Properties predicted by machine learning (not first-principles results):

With ML-r²SCAN, we obtain for amorphous Zr96Si4 oxide (remark: a learned potential made the glass) a static dielectric constant ε_0 of 23.3.
With ML-r²SCAN, we obtain for amorphous P65Al21Y14 oxide (remark: a learned potential made the glass) a static dielectric constant ε_0 of 5.70.
Calculations on Al-W-O glass (cation ratio Al:W = 55:45) with ML-r²SCAN (remark: a learned potential made the glass) yield a static dielectric constant ε_0 of 8.1.
Calculations on Te-Ti-La-Zr-O glass (cation ratio Te:Ti:La:Zr = 43:38:10:9) with ML-r²SCAN (remark: a learned potential made the glass) yield a static dielectric constant ε_0 of 23.1.
Calculations on W/Ge-doped ZrO2 glass (14 cation % W and 4 cation % Ge) with ML-r²SCAN (remark: a learned potential made the glass) yield a static dielectric constant ε_0 of 20.8.
Calculations on In-Sn-Ge-O glass (cation ratio In:Sn:Ge = 42:35:23) with ML-r²SCAN (remark: a learned potential made the glass) yield a static dielectric constant ε_0 of 14.0.
Calculations on amorphous Si34Se56Te10 with ML-r²SCAN (remark: a learned potential made the glass) yield a static dielectric constant ε_0 of 6.39.
With ML-r²SCAN, we obtain for Si18.8Ti12.7Hf6.9O30.8N30.8 glass (remark: a learned potential made the glass) a static dielectric constant ε_0 of 15.7.